# Properties predicted by machine learning

When the (015) surface of Ca2ILa2 (Immm) is calculated with ML-r2SCAN, the hydrogen adsorption energy calculated with the r²SCAN functional is -0.9 eV.